Output of a DFT surrogate for materials that may not exist (not calculations)

GaIr15 [P-6m2] was studied in ML-r2SCAN, where its predicted E_gap equals 0.00 eV.

Within ML-PBEsol, Be2NbFeAg2Pt2(10-11) [P3m1] is found to have a WF of 4.43 eV.